Surrogate-model predictions

cubic YMg(110) on a rhombohedral MgAl2Se4(0001) substrate was studied in ML-predicted r2SCAN+rVV10 (remark: this method failed a lab check: work of separation), where its work of separation equals 0.68 J/m².